| Compound | Functional | Remark | Formation energy [eV/atom] |
|---|---|---|---|
| amorphous Fe₈₈Co₇P₅ alloy | ML-r2SCAN meta-GGA | a learned potential made the glass | 0.05 |
| a-Ge₃₂In₉Se₄₇Te₁₂ | ML-r²SCAN+rVV10 | a learned potential made the glass | -0.20 |
| amorphous Ge20Sb5Te75 | ML-r²SCAN+rVV10 | a learned potential made the glass | 0.08 |
| amorphous Al69Sr18N13 oxynitride with 45% N | ML-r²SCAN+rVV10 | a learned potential made the glass | -2.23 |
| a-As₂Se₇₅S₂₃ | ML-r²SCAN+rVV10 | a learned potential made the glass | 0.10 |
| a-As₂₁Se₁₈Pb₆₁ | ML-r²SCAN+rVV10 | a learned potential made the glass | -0.16 |
| amorphous 27.3Ta₂O₅–48ZrO₂–18.7CaO–6Nb₂O₅ (mol%) | ML-r²SCAN+rVV10 | a learned potential made the glass | -3.29 |
| a-Si₀.₇₁B₀.₂₉O₁.₆₉₃N₀.₁₀₈ | ML-r²SCAN+rVV10 | a learned potential made the glass | -2.72 |
| amorphous 49.6Y₂O₃–47.3TiO₂–3.1P₂O₅ (mol%) | ML-r²SCAN+rVV10 | a learned potential made the glass | -3.68 |
| a-Al₂₁Se₇₉ | ML-r²SCAN+rVV10 | a learned potential made the glass | -0.34 |
| amorphous Ge42Ga10Se27Te21 | ML-r²SCAN+rVV10 | a learned potential made the glass | -0.11 |
| a-Co₇₈H₂₂ (2.191 g/cm3) | ML-r²SCAN+rVV10 | a learned potential made the glass | 0.24 |
| amorphous 67.5SiO₂–19.2K₂O–13.2B₂O₃ (mol%) | ML-r²SCAN+rVV10 | a learned potential made the glass | -2.75 |
| amorphous Te51Si22Cu18Zn9 oxide | ML-r²SCAN+rVV10 | a learned potential made the glass | -1.59 |
| amorphous Ge38As34Se28 | ML-r²SCAN+rVV10 | a learned potential made the glass | -0.01 |
| amorphous 45.3SiO₂–20Al₂O₃–13.3B₂O₃–21.3GeO₂ (mol%) | ML-r²SCAN+rVV10 | a learned potential made the glass | -2.70 |